Surrogate-model predictions:

We ran ML-r2SCAN+rVV10 with HSE06 band edges on the tetragonal YSi2(101)/SrN2O6(110) interface (remark: this method failed a lab check) and found that its Schottky barrier Φ_n is 0.86 eV. We ran ML-r2SCAN+rVV10 with HSE06 band edges on the Cu(111)/CrN(100) interface (remark: this method failed a lab check) and found that its Schottky barrier Φ_n is 0.45 eV. When I4/mmm TiAl3(112) on C2 BaTi2O5(10-1), fit 2 is calculated with ML-r2SCAN+rVV10 with HSE06 band edges (remark: this method failed a lab check), the Schottky barrier Φ_n is 0.34 eV. We ran ML-r2SCAN+rVV10 with HSE06 band edges on Fd-3m Bi2Ir2O7(100) on Cmc21 Ca3Ti2O7(100) (remark: this method failed a lab check) and found that its Schottky barrier Φ_n is 1.43 eV.